Estimated by a model fitted to DFT

We ran ML-DFT-HSE06 on the Be_Ga–Na_Ga pair in wurtzite GaN (remark: shallow levels aren't counted) and found that its (0/−) defect level above the top of the valence band is 0.95 eV.
We ran surrogate DFT-HSE06 on Ga on Al's site next to Li on Al's site in alpha-Al2O3 (R-3c) (remark: shallow levels aren't counted) and found that its (0/−) defect level above the top of the valence band is 1.19 eV.
When the S_As–Cᵢ pair in cubic GaAs is calculated with surrogate DFT-HSE06 (remark: shallow levels aren't counted), the (0/−) defect level above the top of the valence band is 1.17 eV.
We ran ML-estimated DFT-HSE06 on the Ca_Al–Fe_Al pair in wurtzite AlN (remark: shallow levels aren't counted) and found that its (0/−) defect level above the top of the valence band is 1.31 eV.